Estimated by a model fitted to DFT

Crystal  Method  Remark  Interface separation energy [J/m^2]
Fd-3m LiZn(111) on P-3m1 TiTe2(0001)  ML-r2SCAN+rVV10  -  0.87
PtAl(111) [P2_13]/Mo2C(101) [Pbcn]  ML-r2SCAN+rVV10  -  4.02
La(100) [Fm-3m]/Mg(10-11) [P6_3/mmc]  ML-r2SCAN+rVV10  -  1.55
HfN(100) [Fm-3m]/Pd2Ge(10-10) [P-62m]  ML-r2SCAN+rVV10  -  2.68
SrAg5(10-10) [P6/mmm]/ZrB2(0001) [P6/mmm]  ML-r2SCAN+rVV10  -  2.7
ZrNi3(10-11) [P6_3/mmc]/Zr(10-10) [P6_3/mmc]  ML-r2SCAN+rVV10  -  4.93
Sc2C(01-11) [P-3m1]/Ti5Si3(0001) [P6_3/mcm]  ML-r2SCAN+rVV10  -  2.72
CaAg(010) [Cmcm]/CuAl2(101) [I4/mcm]  ML-r2SCAN+rVV10  -  1.76
Ge(100) [Fd-3m]/NaAlF4(010) [Cmcm]  ML-r2SCAN+rVV10  -  0.2
Ru(0001) [P6_3/mmc]/Mn2Au(001) [I4/mmm]  ML-r2SCAN+rVV10  -  4.14
I4/mmm In(110) on P4/mmm BaNb7O9(001)  ML-r2SCAN+rVV10  -  0.78
Pa(110) [I4/mmm]/Mg2PN3(100) [Cmc2_1]  ML-r2SCAN+rVV10  this method failed a lab check: work of separation  2.73